Estimates for ideal, clean interfaces

## Fm-3m PaN(100)/P63/mmc Co(10-11) interface
ML-predicted r2SCAN+rVV10 results
ideal work of separation: 3.84 J m-2

## Pm-3m SrHg(110) on Pnma LaCrO3(100)
ML-predicted r2SCAN+rVV10 results
remark: this method failed a lab check: work of separation
ideal work of separation: 1.84 J m-2

## P4/mmm BaNb7O9(001)/Fddd Ag2SO4(001) interface
ML-predicted r2SCAN+rVV10 results
remark: this method failed a lab check: work of separation
ideal work of separation: 1.14 J m-2

## P6/mmm LaZn5(0001) on R-3m Pt3Te4(0001)
ML-predicted r2SCAN+rVV10 results
ideal work of separation: 1.1 J m-2

## Fm-3m NbC(100)/Fm-3m Pt(111) interface
ML-predicted r2SCAN+rVV10 results
ideal work of separation: 3.28 J m-2

## P63/mmc Cr2AlC(0001)/R-3m YOF(01-12) interface
ML-predicted r2SCAN+rVV10 results
remark: this method failed a lab check: work of separation
ideal work of separation: 1.45 J m-2

## P6/mmm YSi2(10-11) on P21/m Ir4Si5(100)
ML-predicted r2SCAN+rVV10 results
ideal work of separation: 2.01 J m-2

## P4/mmm FePd(001)/Pm-3m FeRh(100) interface
ML-predicted r2SCAN+rVV10 results
ideal work of separation: 5.15 J m-2

## Pnma Cr3C2(001) on P-43m Cu3TaS4(100)
ML-predicted r2SCAN+rVV10 results
remark: this method failed a lab check: work of separation
ideal work of separation: 1.76 J m-2

## Pm-3m YAg(111)/F-43m GaSb(111)A interface
ML-predicted r2SCAN+rVV10 results
remark: this method failed a lab check: work of separation
ideal work of separation: 2.2 J m-2

## Pm-3m TmTl(110) on Pnma Ni2Ge(100)
ML-predicted r2SCAN+rVV10 results
ideal work of separation: 2.81 J m-2

## C2/m Nb2Se(001)/I-42d CdSiAs2(110) interface
ML-predicted r2SCAN+rVV10 results
remark: this method failed a lab check: work of separation
ideal work of separation: 0.84 J m-2